Estimates, from a fitted model

Table. ML-estimated energy gap [electron-volts].
LiFe0.6Al0.4Te2, 0.8
Ni2Ge0.99Si0.01O4, 3.7
Mn₂CdP₂ (Cmc2₁), 1.1
Ba₂LiSbS₅, 2.4
Rb2TiTeO6, 3.1
W₀.₉₈Ge₀.₀₂S₂, 2.1
AgGaGe₀.₉Si₀.₁Se₄, 2.1
Na10Ce3Sn11P15, 0.9